Please note that all values here are machine-learned estimates of the indicated method's results, not actual calculations or measurements. Some random noise has been added.

Question: For CuZn(110) bonded to GaN(101̄0) with a sheet density of 1.3e15 Cl atoms per cm² in between (remark: this method failed its lab check), what is the work of separation in ML-r²SCAN+rVV10? Answer: 1.3 J m-2.
Note on the complex formed by substitutional Be on the Ge site and substitutional Hf on the Ge site (Be(Ge)–Hf(Ge)) in zinc-blende Si0.5Ge0.5 (compositionally ordered alloy): binding energy of the complex for neutral pair from neutral constituents (energy cost of separating the pair) with ML-HSE06 is about 0.36 eV.
Next is F at an interstitial site adjacent to a Pd dopant on a Hf site (F_i–Pd_Hf) in m-HfO2, where ML-HSE06 puts the E_bind (isolated defects minus complex) for neutral pair from neutral constituents at 1.5 eV.
The table lists the ML-r2SCAN segregation energy (negative when the best interface site is more stable than a site inside the semiconductor) for AuCu on Ge(110) with substitutional B at the interface (remark: an idealized interface) as -0.6 eV.
Within ML-HSE06, the binding energy for neutral defects (isolated defects minus complex) for the complex formed by Cu substituting for Si and Zn substituting for Ge in zinc-blende SiGe (an ordered alloy) comes to 0.60 eV.
Going by ML-r2SCAN, the interfacial segregation energy (energy at the preferred interface site, taking the semiconductor interior as zero) for the In-on-Si substitution at the interface of Si(001) with an overlayer of LaCu₂ (remark: an idealized interface) should be -2.0 eV.
The ML-HSE06 prediction for the pair stabilization energy (energy saved by combining two neutral defects into a neutral complex) of a pair of adjacent defects in MoSe₂ monolayer comprising H occupying one Se site and the Hf adatom is 2.0 eV.
The predicted binding energy (positive if they attract) (between neutral defects) for Sr on Ti's site next to interstitial Ta in anatase TiO2 (I41/amd), using ML-HSE06, is about 4.25 eV.
